Estimates, from a fitted model

Columns: ML-estimated Hill shear modulus [GPa]; ML-estimated formation energy [eV/atom]
P42/mnm TaNbGa2O8: 95, -2.68
Ba0.42Ni4Sb9.96Sn2.04: 42.2, -0.25
Ca3Hf3Cu3Ge7O26: 45.1, -2.43
CuFeRh: 65, -0.06
CrFeZn: 65, -0.03
Si6As6W2O9: 27.0, -1.56
TiGa0.9506Sn0.0294: 73, -0.49
Pm-3m Al0.8Co6.32W0.8624Ti0.0176: 99, -0.09
KCaF3: 28.1, -3.74
R-3m RuPbF6: 19.5, -2.12
Ba2MgSb2: 17.9, -1.07
Si0.971Ni0.029: 54, -0.02
Al2Ag: 31.0, -0.06
Ba0.92Ni4Sb6.74Sn5.26: 45.4, -0.32
Ca3Al2Sn3O12: 84, -2.83
Ti3PtN: 94, -1.24
Ta0.99Si0.01: 70, -0.04
Ca2LaNbO6: 65, -3.38
Dy5Sb3: 38.1, -1.11
Y2Hf0.5Zr1.5O7: 92, -3.86
CdAgF3: 20.6, -1.87
IrZn2: 52, -0.26
Zn2SiGeP4: 53, -0.36
Hf3B4Br2N4: 56, -1.40
Im-3m TiVCu: 54, -0.05
CsHgPO4: 15.2, -2.01
Im-3m Be0.95Ge0.05: 125, -0.03
Cmcm Ca0.2Sr0.8SO4: 26.1, -2.50
SrH2O2: 19.6, -2.01
LuTa3Mn4O13: 69, -2.84
Pr3Sn2Pd2: 29.1, -0.95
Cl2Na2TeO5: 12.1, -1.07